# Values estimated by a neural network for materials that may not exist (not calculations)

ML-r²SCAN run on YCu8In3 [R3m] finished: interconnect figure of merit ρλ = 24.8 ×10⁻¹⁶ Ω m²
ML-r²SCAN run on Ca₂Mn₁₅Al₂ [R-3m] finished: interconnect figure of merit ρλ = 39.1 ×10⁻¹⁶ Ω m²
ML-r2SCAN+rVV10 run on Sr8NiCo2 [C2/m] finished: interconnect figure of merit ρλ = 55.4 ×10⁻¹⁶ Ω m²
ML-r²SCAN run on Er (erbium metal) [Fm-3m] finished: interconnect figure of merit ρλ = 11.7 ×10⁻¹⁶ Ω m²
ML-r2SCAN+rVV10 run on Y₄GeTe₂S [P2/m] finished: interconnect figure of merit ρλ = 24.6 ×10⁻¹⁶ Ω m²
ML-r2SCAN+rVV10 run on Na₄Pa₂Bi₄Te₁₃O₄ [P-6m2] finished: interconnect figure of merit ρλ = 78 ×10⁻¹⁶ Ω m²
ML-r2SCAN+rVV10 run on La₅K₂Sb₂ [Cmce] finished: interconnect figure of merit ρλ = 51.6 ×10⁻¹⁶ Ω m²
ML-r²SCAN run on La₅Sn₃Se [P6₃/mcm] finished: interconnect figure of merit ρλ = 68 ×10⁻¹⁶ Ω m²
ML-r2SCAN+rVV10 run on Y₃CrBi₃Se₆ [P-3m1] finished: interconnect figure of merit ρλ = 41.1 ×10⁻¹⁶ Ω m²
ML-r²SCAN run on TiPdPt₃ [C2/c] finished: interconnect figure of merit ρλ = 14.8 ×10⁻¹⁶ Ω m²
ML-r2SCAN+rVV10 run on Zr₄GeBi₈ [R-3m] finished: interconnect figure of merit ρλ = 26.7 ×10⁻¹⁶ Ω m²
ML-r²SCAN run on Sc₄SnSbN₂ [P-6m2] finished: interconnect figure of merit ρλ = 14.6 ×10⁻¹⁶ Ω m²
ML-r²SCAN run on Ta₁₃Ni₃ [Amm2] finished: interconnect figure of merit ρλ = 14.1 ×10⁻¹⁶ Ω m²
ML-r²SCAN run on Mg₈FeSn₂ [Immm] finished: interconnect figure of merit ρλ = 27.6 ×10⁻¹⁶ Ω m²
ML-r²SCAN run on Sn₅Pd₁₆RuRh [Pm] finished: interconnect figure of merit ρλ = 29.0 ×10⁻¹⁶ Ω m²
ML-r²SCAN run on Mg₂NiSi₂ [C2/m] finished: interconnect figure of merit ρλ = 15.5 ×10⁻¹⁶ Ω m²